HfNiSn (F-43m), Ru on Sn's site, in the growth that favours it most / ML-r2SCAN with HSE06 band edges (remark: further charges may be stable) / defect formation energy at mid-gap 2.69 eV
indium gallium zinc oxide (R3m), silicon incorporated on the gallium sublattice / ML-r2SCAN with HSE06 band edges (remark: further charges may be stable) / ε(+1/0) − E_v 2.98 eV
zinc in hexagonal close-packed cobalt at 800 K / ML-r²SCAN / Gibbs free energy of grain boundary segregation -0.13 eV
gallium (Fm3̄m), dilute Y solute / ML-r²SCAN / solution energy relative to the elemental solute -1.38 eV
VAs₂O₅ (Cmc2₁) / ML-r²SCAN (remark: without LO-TO splitting) / top zone-centre optical mode 959 cm⁻¹
a-SiO₂/a-HfO₂ interface with Ac–Ca oxide interlayer (cation ratio 50:50) / ML-r²SCAN (remark: a learned potential made the glass; this method failed a lab check; the HfO2 is largely crystalline) / V_t shift -0.766 V
Co₂BaGe₂ (I4/mmm), (0 0 1)-oriented surface / an ML model of the study of adsorption in HSE06 (starting from r2SCAN+rVV10's structures) / E_ads(S) from HSE06 -1.68 eV
monoclinic In₂Ge₂O₇(110) on top of MAX-phase Ti₂AlN(0001) / ML-r2SCAN+rVV10 (remark: this method failed a lab check) / work per unit area to separate the interface into two free surfaces 4.40 J m-2
GeSi₈Sb₇ (P2/m) / ML-HSE / estimated energy gap 0.79 eV
Pt₃NiTe₈ (C2/m), (0 1 0)-oriented surface / ML-RPBE / E_ads(H) from RPBE 0.31 eV
a-SiO₂/a-HfO₂ interface with V–Tm oxide interlayer (cation ratio 50:50) / ML-r²SCAN (remark: a learned potential made the glass; this method failed a lab check; the HfO2 is largely crystalline) / V_t shift -0.135 V
V₂Si₂W₇Cl₁₄O₂₁ (C2) / ML-r2SCAN+rVV10 / electron effective mass 14.6 mₑ
Cu₃Ac (P3̄) / ML-r2SCAN+rVV10 / Drude plasma energy ħΩ_p 3.13 eV
Zr2Co (I4/mcm), (001) surface / ML-RPBE / E_ads(S) from RPBE -3.34 eV
Fe₂Ba (Fd3̄m), (1 1 0)-oriented surface / ML-r²SCAN / work function φ 2.43 eV
interface between Cu(001) and rhombohedral MoB2-structured MoB₂(101̄4) / ML-r2SCAN+rVV10 (remark: this method failed a lab check) / reversible work per unit area to separate the interface into two free surfaces 3.32 J m-2